Values estimated by a neural network for possibly hypothetical materials (not calculations):

compound & space group & method & plasma frequency [eV] \\
\hline
hexagonal Y₃Mg₃CuSc₂ & P6̄2m, hexagonal & ML-r2SCAN & 2.4 \\
tetragonal HoMg₂Si₂Ni₂Bi₂Pd & P4/nmm, tetragonal & ML-r2SCAN & 4.1 \\
tetragonal Sc₂Zn₄Co₁₂Ni₂P₃Pd₄ & P4mm, tetragonal & ML-r2SCAN & 2.9 \\
tetragonal RhIr₂ & I4₁/amd, tetragonal & ML-r2SCAN & 8.7 \\
tetragonal Ni₉Be₂Ge₄ & I4̄2m, tetragonal & ML-r2SCAN & 3.4 \\
Ba2Zn2In2IrPt3 & P4mm & ML-r2SCAN & 3.9 \\
rhombohedral Y₃In₃MnTe₈ & R3̄m, rhombohedral & ML-r2SCAN+rVV10 & 0.9 \\
tetragonal BaPtZnGa₂ & I4̄m2, tetragonal & ML-r2SCAN & 4.9 \\
tetragonal TbMn₉As₄ & I4/mcm, tetragonal & ML-r2SCAN & 1.6 \\
tetragonal Hf₂Cu₃ & I4/mmm, tetragonal & ML-r2SCAN & 3.3 \\
rhombohedral Hf₂S₃ & R3̄, rhombohedral & ML-r2SCAN & 3.4 \\
monoclinic Sc₂CoGa & P2₁/m, monoclinic & ML-r2SCAN & 2.2 \\